Estimated by a model fitted to DFT

With ML-estimated HSE06, we obtain for the Ca_Ga-Ge_Ga complex in wurtzite GaN [P63mc] a pair binding energy (Ca_Ga(0) + Ge_Ga(+1) → Ca_Ga–Ge_Ga(+1)) of 0.25 eV.
Calculations on Ge on C's site next to interstitial Mn in diamond with ML-HSE06 yield a binding energy with pair and constituents neutral of 0.57 eV.